| Crystal | Symmetry | Theory | Predicted band gap with SOC [eV] |
|---|---|---|---|
| C$_{6}$H$_{8}$BrN$_{3}$O$_{2}$ | P-1 | ML-HSE06 | 3.87 |
| calcium ruthenium gold fluoride Ca$_{3}$RuAu$_{2}$F$_{15}$ | C2/c | ML-r2SCAN | 0.87 |
| Ni4SnPt4 | I4/mmm | ML-r2SCAN | 0.00 |
| lead titanium oxide Pb$_{3}$TiO$_{5}$ | P1 | ML-HSE06 | 3.13 |